Machine-learning estimates, not calculations

[ML-predicted r2SCAN+rVV10] V2GaC(0001) deposited on LaMg(110): work of separation W_sep = 2.9 J m⁻²
[ML-predicted r2SCAN+rVV10] LaZn5(0001) deposited on Bi(0001): work of separation W_sep = 0.9 J m⁻²
[ML-predicted r2SCAN+rVV10] P4/mmm MnIr(110) on F-43m BAs(110) (remark: this method failed a lab check: work of separation): work of separation W_sep = 2.9 J m⁻²
[ML-predicted r2SCAN+rVV10] ScAl3(110) deposited on PbTe(110) (remark: this method failed a lab check: work of separation): work of separation W_sep = 1.1 J m⁻²
[ML-predicted r2SCAN+rVV10] ScSb(100) deposited on CuInO2(11-20) (remark: this method failed a lab check: work of separation): work of separation W_sep = 1.4 J m⁻²
[ML-predicted r2SCAN+rVV10] V(110) deposited on orthorhombic BaTiO3(100) (remark: this method failed a lab check: work of separation): work of separation W_sep = 3.2 J m⁻²
[ML-predicted r2SCAN+rVV10] TaSi2(10-10) deposited on AlB2(10-11): work of separation W_sep = 3 J m⁻²
[ML-predicted r2SCAN+rVV10] Na2O(110) deposited on BaTe(100): work of separation W_sep = 0.5 J m⁻²
[ML-predicted r2SCAN+rVV10] TiC(100) deposited on Zr2N2S(0001) (remark: this method failed a lab check: work of separation): work of separation W_sep = 2 J m⁻²
[ML-predicted r2SCAN+rVV10] Ag(111) deposited on TmMg(110): work of separation W_sep = 2.3 J m⁻²
[ML-predicted r2SCAN+rVV10] AgMg(110) on In2O3(01−12) (corundum structure) (remark: this method failed a lab check: a work of adhesion's change between two substrates): work of separation W_sep = 1.8 J m⁻²
[ML-predicted r2SCAN+rVV10] TaN(11-20) [P-6m2] deposited on Ta(110): work of separation W_sep = 4.4 J m⁻²
[ML-predicted r2SCAN+rVV10] OsP2(001) deposited on CuSbS2(001): work of separation W_sep = 1.4 J m⁻²
[ML-predicted r2SCAN+rVV10] HfTe2(0001) deposited on Sr(0001): work of separation W_sep = 1.3 J m⁻²
[ML-predicted r2SCAN+rVV10] CoAl(110) deposited on BP(110) (remark: this method failed a lab check: work of separation): work of separation W_sep = 2.7 J m⁻²
[ML-predicted r2SCAN+rVV10] Fe4N(100) deposited on bcc W(111): work of separation W_sep = 5.6 J m⁻²
[ML-predicted r2SCAN+rVV10] BaZrN2(001) deposited on MgRh2O4(100): work of separation W_sep = 2.7 J m⁻²
[ML-predicted r2SCAN+rVV10] Ni2Si(100) deposited on YAg(110): work of separation W_sep = 3.4 J m⁻²
[ML-predicted r2SCAN+rVV10] I-42d ZnSnSb2(110) on Pa-3 MgSe2(110): work of separation W_sep = 0.8 J m⁻²
[ML-predicted r2SCAN+rVV10] BeO(10-10) deposited on RbMnF3(100): work of separation W_sep = 1.3 J m⁻²
[ML-predicted r2SCAN+rVV10] NiAl(110) deposited on MoB2(01-12): work of separation W_sep = 3.2 J m⁻²
[ML-predicted r2SCAN+rVV10] P-4m2 InGaAs2(100) [zincblende (110)] on Pnma Sb2Se3(100): work of separation W_sep = 0.4 J m⁻²
[ML-predicted r2SCAN+rVV10] Y(0001)/NbB(111) (remark: this method has passed no lab check, and failed one on pairs that react): work of separation W_sep = 3.3 J m⁻²
[ML-predicted r2SCAN+rVV10] Ta(110)/SnO2-terminated BaSnO3(001) (remark: this method failed a lab check: a work of adhesion's change between two substrates): work of separation W_sep = 3.4 J m⁻²
[ML-predicted r2SCAN+rVV10] Fd-3m ZrW2(100) on Fm-3m K2O(111) (remark: this method failed a lab check: work of separation): work of separation W_sep = 1.5 J m⁻²
[ML-predicted r2SCAN+rVV10] Ni3Si(110) deposited on Ba2MgWO6(110) (remark: this method failed a lab check: work of separation): work of separation W_sep = 1.6 J m⁻²
[ML-predicted r2SCAN+rVV10] LaMg2(110) deposited on PtCoO2(01-12): work of separation W_sep = 3.1 J m⁻²
[ML-predicted r2SCAN+rVV10] LaRh(010) deposited on Fe(110): work of separation W_sep = 2.4 J m⁻²
[ML-predicted r2SCAN+rVV10] MnGa(001) deposited on Sr3Ti2O7(001) (remark: this method failed a lab check: work of separation): work of separation W_sep = 1.4 J m⁻²
[ML-predicted r2SCAN+rVV10] In(001) deposited on AgAlTe2(101) (remark: this method failed a lab check: work of separation): work of separation W_sep = 0.7 J m⁻²
[ML-predicted r2SCAN+rVV10] SrY2O4(100) deposited on InP(110): work of separation W_sep = 0.5 J m⁻²
[ML-predicted r2SCAN+rVV10] HgIn(10-14) deposited on hexagonal ZnS(10-10) [4H polytype] (remark: this method failed a lab check: work of separation): work of separation W_sep = 0.8 J m⁻²